Within ML-r²SCAN, orthorhombic nickel metavanadate (space group Pbcn) is found to have a static relative permittivity of 25.7.
Within ML-r²SCAN, trigonal Ru₂IrO₆ (space group P321) is found to have a modulus of rigidity (G) of 108 GPa.
Within ML-r²SCAN, monoclinic TaTi₁₀AlB₂ (space group C2/m) is found to have a formation energy of -0.22 eV/atom.
Within ML-r²SCAN, Y8CP3Se3 (space group R-3m) is found to have an estimated energy gap of 0.00 eV.
amorphous Ta₀.₇₆Si₀.₁₅Ba₀.₀₉Ox was studied in ML-r2SCAN with HSE06's shift (remark: a learned potential made the glass; this method failed a lab check), where its estimated optical band gap (Tauc) equals 4.78 eV.
The (100) surface of Yb3PbO (space group Pm-3m) was studied in ML-r²SCAN, where its vacuum work function equals 3.05 eV.
hexagonal CoNb₄Se₈ (space group P6₃/mmc) was studied in ML-r²SCAN, where its estimated energy gap equals 0.00 eV.
Within ML-r2SCAN+rVV10 with HSE06 band edges, Ca (111) on a tetragonal GeO₂ (100) substrate (remark: this method failed a lab check) is found to have an electron injection barrier of -0.25 eV.
a tetragonal Hf₂CuSb₃(001) slab (space group P4̄m2) was studied in ML-r²SCAN, where its vacuum work function equals 4.68 eV.
Within ML-r²SCAN, tetragonal PtIn₄Al (space group I4/mcm) is found to have a modulus of rigidity (G) of 31.7 GPa.
monoclinic C₂H₈AgBrN₂O₄ (space group P2₁/c) was studied in ML-HSE, where its estimated energy gap equals 4.57 eV.
Within an ML model of the study of a defect (r2SCAN, against HSE06's band edges), a Ge atom occupying an Al lattice site in cubic aluminum phosphide (space group F4̄3m) (remark: further charges may be stable) is found to have a defect formation enthalpy at mid-gap EF under the growth conditions most favourable to the defect of 0.09 eV.
the In₀.₃₁₂₅Ga₀.₆₈₇₅As₀.₀₆₂₅Sb₀.₉₃₇₅/Al₀.₇₅Ga₀.₂₅As₀.₅Sb₀.₅ heterojunction on GaSb(001) was studied in ML-HSE06 with spin–orbit coupling (remark: this method failed a lab check), where its barrier height for electrons going from the first layer to the second layer equals 0.37 eV.
FeAs₂ (101) grown on AlGaN₂ (100) [wurtzite (11-20)] was studied in ML-r2SCAN+rVV10 with HSE06 band edges, where its barrier height for holes going from the film to the substrate equals 1.89 eV.
trigonal BaZnSnF₆ (space group P3) was studied in ML-r²SCAN, where its effective hole mass equals 3.5 m₀.
Co on GaN(000-1) was studied in ML-r2SCAN with HSE06 band edges (remark: this method failed a lab check), where its electron injection barrier equals 1.12 eV.
amorphous silicon aluminum oxynitride (Si₀.₇₂Al₀.₂₈O₁.₃₃N₀.₃₅₃) was studied in an ML model of a learned potential, where its mass density ρm equals 2.56 g cm⁻³.
Within ML-r²SCAN, a tetragonal Zn₃Ag₁₀Sn₆Pd₄Au(001) slab (space group I4̄m2) is found to have a vacuum work function of 4.41 eV.
Within ML-r2SCAN+rVV10 with HSE06 band edges, Cmcm FeAl6(001) on R-3c LaAlO3(11-20) (remark: this method failed a lab check) is found to have an electron injection barrier of 0.93 eV.
Within ML-r²SCAN, monoclinic yttrium niobate (space group P2/c) is found to have an effective hole mass of 2.21 m₀.
Within ML-r2SCAN with hybrid band edges, In₀.₆Sc₀.₄O₁.₅ on GaN (remark: a learned potential made the glass; this method failed a lab check) is found to have a barrier height for electrons going from the semiconductor to the insulator of -0.66 eV.
Within ML-r2SCAN with HSE06 band edges, Ti4P3 on InP(001) (remark: this method failed a lab check) is found to have an electron injection barrier of 0.39 eV.
Within ML-r²SCAN, a rhombohedral TbHg₃S₃(0001) slab (space group R3̄) (remark: 4f levels left out) is found to have an IP of 5.59 eV.
A Br atom occupying a S lattice site in orthorhombic Sc₃InS₆ (space group Fdd2) was studied in ML-HSE (remark: further charges may be stable), where its (0/1-) acceptor level above the valence band equals 2.37 eV.
trigonal FeBPO₄(OH)₂ (space group P3₂21) was studied in ML-r2SCAN+U (remark: without LO-TO splitting), where its maximum zone-center phonon frequency (no LO-TO splitting) equals 3422 cm^-1.
tetragonal Mo₃SClF₂₃ (space group I4mm) was studied in ML-r2SCAN and HSE06, where its high-frequency dielectric constant ε∞ equals 2.11.
Within an ML model of the study of a defect (r2SCAN, against HSE06's band edges, with one trapped carrier's self-interaction removed), Al on Zn's site in Zn8Se7S (space group F-43m) (remark: further charges may be stable) is found to have a defect formation enthalpy at mid-gap EF under the growth conditions most favourable to the defect of -0.26 eV.
trigonal AlIn₃Ni₆Ir₃ (space group P321) was studied in ML-HSE, where its estimated energy gap equals 0.00 eV.
amorphous Si₀.₄₇Sr₀.₃₄Mg₀.₁₉Ox was studied in an ML model of a learned potential, where its mass density ρm equals 3.32 g cm⁻³.
Within ML-r²SCAN, monoclinic Al₃SiP₃O₁₄ (space group P2₁) is found to have a static relative permittivity of 4.29.
Within ML-r2SCAN+rVV10, orthorhombic ordered Cd₀.₅Zn₀.₅Se (space group Pmm2) is found to have an average linear thermal expansion coefficient at 300 K of 5.5 ×10⁻⁶ K⁻¹.
Within ML-r²SCAN, aluminum dissolved at low concentration in body-centered cubic molybdenum is found to have an enthalpy of solution from the pure element of -0.65 eV.